Estimated by a model fitted to DFT

Formula  System  Method  Binding energy (positive if they attract) (Mg_Zn(0) + Sb_Zn(+2) → Mg_Zn–Sb_Zn(+2)) [eV]
B4 ZnO  Mg at a site normally held by Zn adjacent to a single Sb atom replacing Zn  ML-estimated HSE06  0.02